Estimates, from a fitted model

The ML-estimated a lattice parameter of trigonal Cu₃NbFe₃(SiO₇)₂ (P321, No. 150) is close to 10.61 Å.
Similarly, the ML-estimated atomic volume of Ca0.08V1.92F5 is 11.23 Å³.
The ML-estimated fundamental gap exhibited by Al₂Se₀.₁₅S₂.₈₅ is 3.72 eV.
# ML-estimated formation enthalpy of FeIrO₃: -1.3 eV per atom
Per our discussion, Fe₂Pt has an ML-estimated Young modulus of 152 GPa.
Ge₃H₂O₇ — ML-estimated fundamental band gap: 4.74 eV
Yes — the room-temperature ML-estimated band gap of SrSe₀.₉₅Si₀.₀₅O₄ is 4.5 electronvolts.
Working with chalcopyrite BeSnP₂? Remember its ML-estimated band-gap energy is 1.27 eV.
Lab notebook, p. 12: Ba2ZrGe4B2, ML-estimated melting point = 1700 K
OK so Cs₆Cd₃Sb₂Br₉Cl₉ has an ML-estimated formation energy of -1.53 eV/atom.
Regarding CaGe₃Rh, its ML-estimated Debye temperature is 310 K.
It is well established that the ML-estimated shear modulus μ of Zr₂GeC is 94 gigapascals.